Predictions of a model fitted to DFT for real and hypothetical materials:

tetragonal scandium telluride Sc5Te4 in I4/m; ML-r2SCAN, from the Fermi surface; mean plasma frequency 1.77 eV
Pd5HgSb in P321; ML-DFT (r2SCAN); plasma energy in r2SCAN 4.63 eV
orthorhombic TaNb5InSn intermetallic in Pmm2; ML-DFT (r2SCAN); plasma frequency 3.25 eV
orthorhombic HfMoAl intermetallic in Pnma; ML-DFT (r2SCAN); plasma frequency 3.26 eV
orthorhombic Sc2Ni15Rh3 intermetallic in Cmcm; ML-DFT (r2SCAN); plasma frequency 3.39 eV
orthorhombic Au15Pd24Pt5Te4 in Immm; ML-DFT (r2SCAN); plasma frequency 3.33 eV
tetragonal Ni8Ga intermetallic in I4/mmm; ML-DFT (r2SCAN); plasma frequency 5.60 eV
cubic La6Rh13Al4 intermetallic in Im-3m; ML-DFT (r2SCAN); plasma frequency 2.62 eV
monoclinic Ca5Au intermetallic in C2/m; ML-DFT (r2SCAN); plasma frequency 3.35 eV
hexagonal Mg12Nb2TiWZr10 in P-6m2; ML-DFT (r2SCAN); plasma frequency 2.12 eV
Sc2TiNi4Ge4 in Immm; ML-DFT (r2SCAN); plasma frequency 2.46 eV
rhombohedral Nb8W5 intermetallic in R-3m; ML-DFT (r2SCAN); plasma frequency 5.46 eV
cubic Cr6BiAu intermetallic in Pm-3; ML-DFT (r2SCAN); plasma frequency 2.01 eV
monoclinic Ni5Ir5Pt2 intermetallic in C2/m; ML-DFT (r2SCAN); plasma frequency 3.89 eV
U4CrFeNi8 in I-4m2; ML-DFT (r2SCAN); plasma frequency 1.81 eV
hexagonal yttrium praseodymium sulfide Y3Pr7S in P63/mmc; ML-DFT (r2SCAN); plasma frequency 1.72 eV
monoclinic Cl4Nb3O5 in C2/m; ML-r2SCAN+rVV10, from the Fermi surface; mean plasma frequency 1.72 eV
monoclinic Ca3Ce2Zn17Ru2 intermetallic in C2/m; ML-DFT (r2SCAN); plasma frequency 2.50 eV
cubic aluminum boride AlB in Im-3; ML-DFT (r2SCAN); plasma frequency 7.98 eV
hexagonal Sc2NbZn6 intermetallic in P6/mmm; ML-DFT (r2SCAN); plasma frequency 3.93 eV
monoclinic Ca3Cu2Mg3 intermetallic in C2/m; ML-DFT (r2SCAN); plasma frequency 4.50 eV
orthorhombic RhBi4 intermetallic in Fddd; ML-DFT (r2SCAN); plasma frequency 3.21 eV
Hf7N8 in P-1; ML-r2SCAN, from the Fermi surface; mean plasma frequency 4.83 eV
trigonal zirconium tantalum indium carbide Zr2Ta2In2C3 in P-3m1; ML-DFT (r2SCAN); plasma frequency 3.85 eV
tetragonal Cu2RuGa2 intermetallic in P4/mbm; ML-DFT (r2SCAN); plasma frequency 4.33 eV
orthorhombic Au2SbSeSr2 in Imm2; ML-DFT (r2SCAN); plasma frequency 2.94 eV
orthorhombic Al3Bi8La23Si2 in Pnnm; ML-r2SCAN+rVV10; plasma frequency 1.32 eV
orthorhombic FeAuGa4 intermetallic in Cmcm; ML-DFT (r2SCAN); plasma frequency 3.64 eV
TiCo4Sn in F-43m; ML-DFT (r2SCAN); plasma frequency 2.72 eV
orthorhombic Au4BaCa6LaNd3Sr5 in Amm2; ML-DFT (r2SCAN); plasma frequency 1.72 eV
monoclinic niobium molybdenum telluride NbMoTe3 in P21/m; ML-DFT (r2SCAN); plasma frequency 1.85 eV
orthorhombic niobium manganese germanide NbMn4Ge6 in Fmm2; ML-DFT (r2SCAN); plasma frequency 1.94 eV